Approximate values from a learned model:

When Ag₈Cd₄TiSn₃Te₈Se₈ (P1̄, triclinic) is calculated with ML-DD-r2SCANH with spin-orbit coupling, the estimated band gap is 1.00 eV.